Machine-learning estimates for possibly hypothetical materials (not first-principles results)

trigonal LiYAuIn (#156) was studied in ML-DFT-r2SCAN, where its formation energy with spin-orbit coupling equals -0.72 eV/atom.

Within ML-DFT-r2SCAN, cubic NaCaIrH6 (#216) is found to have a formation energy with spin-orbit coupling of -0.62 eV/atom.